| formula | space group | theory | result |
|---|---|---|---|
| monoclinic B₂BaF₈ | C2/c | ML-r²SCAN with spin–orbit coupling | valence-band spin-splitting coefficient α 0.000 eV Å |
| rutile ruthenium dioxide (100)/marcasite-type osmium diantimonide (110) interface | - | ML-r²SCAN+rVV10 | interfacial dipole 1.3 eV |
| KRu4O8 | I4/m | ML-r2SCAN | J_s 0.00 T |
| trigonal F₆InMnRb | P312 | ML-r2SCAN | cohesive energy 4.2 eV per atom |
| monoclinic Cl₃F₁₄H₂La₃Na₂Pu | C2/c | ML-r2SCAN | ρ 4.4 g cm⁻³ |
| orthorhombic AuGaV₄ | Cmmm | ML-r2SCAN | C33 236 GPa |
| orthorhombic Ba₃LiO₂₀Si₆Sm₃ | Ama2 | ML-r²SCAN shifted to the HSE06 gap | n_∞ 1.7 |
| hexagonal AlPRu | P6̄2m | ML-r2SCAN | imaginary part of the interband dielectric function at 1.5 eV 14 |